Approximate values from a learned model (not calculations):

Calculations on C11H10Cl2O3 in P2_1 with ML-r2SCAN+rVV10 shifted to the HSE06 gap yield an estimated absorption onset energy minus bandgap of 0.052 eV.

With ML-r²SCAN, we obtain for Sc5Ag4Zn in P4/mmm an imaginary permittivity ε″ at 633 nm of 8.6.

With ML-r2SCAN+U, we obtain for Mg2VBr3 in Fddd a maximum atomic magnetic moment μ_max of 2.57 μ_B.

With ML-r2SCAN+D3, we obtain for plutonium trichloride in P6_3/mcm a total magnetic moment per atom of 1.186 μB per atom.

Calculations on Sr7Y6SeBr30 in R-3 with ML-r²SCAN yield an energy distance from the lowest conduction band to the next of 0.00 eV.

With ML-r²SCAN, we obtain for As4BeNiSn2 in I-4 a vibrational free energy F_vib at T = 50 K of 36.1 meV atom⁻¹.

With ML-r2SCAN shifted to the HSE06 gap, we obtain for Mn3O(OH)2I2 in C2/m a birefringence value (Δn) at λ = 589 nm of 0.086.

With ML-r²SCAN, we obtain for B3MoTi in F4_132 an ε_2 at 3 eV excluding the intraband (Drude) term of 14.7.

With ML-r2SCAN+rVV10, we obtain for a-ZrO2-HfO2-Ta2O5 (molar ratio 59.3:34.9:5.8) (remark: a learned potential made the glass) an avg. bond length of 2.110 Å.

Calculations on BaCa3Ga12Si in P-6m2 with ML-r²SCAN yield a vibrational free energy F_vib at T = 100 K of 20.0 meV atom⁻¹.

With ML-r²SCAN, we obtain for As2Co3Fe in P4/mmm a total magnetic moment per atom of 0.892 μB per atom.

Calculations on CaH2 in Pnma with ML-r²SCAN yield an estimated smallest valence-to-conduction band separation at the same k-point of 3.89 eV.

With ML-r2SCAN+rVV10 shifted to the HSE06 gap, we obtain for C2Br2BClF3N in P-1 an absorption coefficient at 589 nm from direct transitions of 0.0 per μm.

Calculations on MgNiSc2 in P4/mmm with ML-r²SCAN yield an ε_2 at 1 eV excluding the intraband (Drude) term of 24.7.

Calculations on O9Ta2Zn4 in P-1 (calculated at 300 K) with ML-r²SCAN yield a thermal diffusivity due to phonons of 0.89 mm²/s.

With ML-r2SCAN+U, we obtain for MgTiBe2O5 in Cc a vibrational free energy F_vib at T = 600 K of 18 meV atom⁻¹.